# Output of a DFT surrogate for real and hypothetical materials

Au2HfS3(10-1) (space group C2/m) (from the bulk band edges) was studied in ML-r2SCAN+rVV10, where its ionization potential equals 5.6 eV.
Within ML-HSE06, CuScGeSeO2(011) (space group Cmm2) (from the bulk band edges) is found to have an ionization potential of 5.2 eV.